Learned estimates of DFT results (not first-principles results)

With ML-r²SCAN+rVV10, we obtain for a neutral vacancy on the Bi sublattice (VBi) in BiIn₂K₂As in No. 99 (Bi-rich) a formation energy E_f of 1.37 eV.
Calculations on a neutral vacancy on the Zn sublattice (VZn) in Zn₂Cu₂Y in No. 139 (Zn-rich) with ML-r2SCAN meta-GGA yield a formation energy E_f of 1.24 eV.
With ML-r2SCAN meta-GGA, we obtain for a neutral vacancy on the C sublattice (VC) in Au₂Y₆C in No. 14 (C-rich) a formation energy E_f of 1.44 eV.
Calculations on a neutral vacancy on the Ge sublattice (VGe) in Al₃BaGe₃ in No. 223 (Ge-rich) with ML-r2SCAN meta-GGA yield a formation energy E_f of 0.76 eV.
With ML-r2SCAN meta-GGA, we obtain for a neutral vacancy on the Al sublattice (VAl) in AlBa₃O₅ in No. 127 (Al-rich) a formation energy E_f of 10.40 eV.
With ML-r2SCAN meta-GGA, we obtain for a neutral O vacancy in BaTiO3 in P212121 (O-rich) a formation energy E_f of 5.84 eV.
With ML-r²SCAN+U, we obtain for a neutral vacancy on the Ge sublattice (VGe) in Li₂GeO₄ in No. 62 (Ge-rich) a formation energy E_f of 7.88 eV.
With ML-r2SCAN meta-GGA, we obtain for a neutral Bi vacancy in Bi2O3 in P213 (Bi-rich) a formation energy E_f of 4.96 eV.
With ML-r2SCAN meta-GGA, we obtain for a neutral Sn vacancy in YSn5 in Pmmn (Sn-rich) a formation energy E_f of 0.46 eV.
With ML-r2SCAN meta-GGA, we obtain for a neutral O vacancy in MgSO4 in Cmcm (O-rich) a formation energy E_f of 3.13 eV.
Calculations on a neutral vacancy on the Ba sublattice (VBa) in InZnBaF₇ in No. 15 (Ba-rich) with ML-r2SCAN meta-GGA yield a formation energy E_f of 14.30 eV.
With ML-r²SCAN+rVV10, we obtain for a neutral vacancy on the Si sublattice (VSi) in AlSiAs₃ in No. 62 (Si-rich) a formation energy E_f of 1.89 eV.